Learned estimates of DFT results for possibly hypothetical materials

BaY2AlSbO13 in P-1
functional: ML-HSE06
estimated band gap: 4.81 eV

Ca4 Ge1 N4 in I-4, No. 82
functional: ML-HSE06
estimated band gap: 2.67 eV

C3H6O2 in Pnma, No. 62
functional: ML-HSE06
estimated band gap: 7.03 eV

Cd1 Ga1 Si1 Te5 Zn1 in P-1, No. 2
functional: an ML model of an optimally tuned hybrid with spin-orbit coupling
estimated band gap: 1.85 eV

Tl2Mg3Te4 in Pnma
functional: ML-HSE06
estimated band gap: 2.01 eV

Ca16 Gd3 In1 O20 in P63mc, No. 186
functional: ML-HSE06
estimated band gap: 1.53 eV

N1 Sn1 Ti3 in Pm-3m, No. 221
functional: ML-HSE06
estimated band gap: 0.00 eV

Ga1 Na3 Se3 in P21/c, No. 14
functional: ML-HSE06
estimated band gap: 3.14 eV

Fe1 Ga2 Hf3 Mn6 Se22 in P1, No. 1
functional: ML-HSE06
estimated band gap: 0.04 eV

SrNi2SnS4 in I-42m
functional: ML-HSE06
estimated band gap: 1.06 eV

Cl6 Cs2 Ti1 in R-3, No. 148
functional: ML-HSE06
estimated band gap: 3.59 eV

Ca6 Mn8 O23 Pb2 in Pmm2, No. 25
functional: ML-HSE06
estimated band gap: 0.00 eV

Cs2 F6 Se1 in P4mm, No. 99
functional: ML-GW (G0W0@r2SCAN)
estimated band gap: 7.87 eV

C4H13N3NiO6V2 in P-1
functional: ML-GW (G0W0@r2SCAN)
estimated band gap: 3.83 eV

Np2 Rb3 S6 Tl1 in Pmm2, No. 25
functional: ML-HSE06
estimated band gap: 1.36 eV

O12 Si4 Sr2 Th1 in P4/nbm, No. 125
functional: ML-HSE06
estimated band gap: 6.46 eV

SrCu3Cr4O12 in P21/m
functional: ML-HSE06
estimated band gap: 0.27 eV

Li4Cd3B2N2O7 in R-3c
functional: ML-HSE06
estimated band gap: 2.86 eV

In1 Te1 Tm2 in Cmcm, No. 63
functional: ML-HSE06
remark: 4f levels left out
estimated band gap: 0.00 eV

Hg1 S2 Se2 W2 in P-3m1, No. 164
functional: ML-HSE06
estimated band gap: 0.71 eV

Au2 Ra1 S4 Si1 in I222, No. 23
functional: ML-HSE06
estimated band gap: 2.07 eV

As1 Ge1 Hg1 P1 in I212121, No. 24
functional: ML-DD-RSH-CAM with spin-orbit coupling
estimated band gap: 0.26 eV

Al1 Cu3 O6 in R-3, No. 148
functional: ML-HSE06
estimated band gap: 1.81 eV

Ba2 Hf1 Li1 O12 P3 in P63, No. 173
functional: ML-HSE06
estimated band gap: 6.59 eV

Mg2 P2 Te6 in R-3, No. 148
functional: ML-HSE06
estimated band gap: 1.90 eV

Ca1 Co1 La1 O6 V1 in P-1, No. 2
functional: ML-HSE06
estimated band gap: 2.75 eV

CuNi3Bi12O28 in P212121
functional: ML-HSE06
estimated band gap: 0.74 eV

Ag2 P1 Rb1 Se4 in I222, No. 23
functional: ML-HSE06
estimated band gap: 1.20 eV

Zn2Ga4SnSiP8 in P2
functional: ML-HSE06
estimated band gap: 2.01 eV

Gd4BC2Br3 in P21/m
functional: ML-HSE06
estimated band gap: 0.00 eV

Al2 H8 Mg1 in I41cd, No. 110
functional: ML-HSE06
estimated band gap: 4.69 eV

Ba6 Ge5 O18 Ti1 in P-3m1, No. 164
functional: ML-HSE06
estimated band gap: 4.67 eV